Machine-learning estimates, not calculations

Formula & System & Functional & Remark & Result \\
\hline
4H-SiC & In$_\text{C}$-O$_\text{Si}$ complex & estimated HSE06 & shallow levels aren't counted & acceptor ionization energy (0/-) 1.99 eV \\
monoclinic HfO$_{2}$ & Re$_\text{Hf}$-Ni$_\text{i}$ complex & estimated HSE06 & - & binding energy of the complex for Re$_\text{Hf}^{+}$ + Ni$_\text{i}^{+}$ -> (Re$_\text{Hf}$–Ni$_\text{i}$)$^{2+}$ (positive means attraction) 0.09 eV \\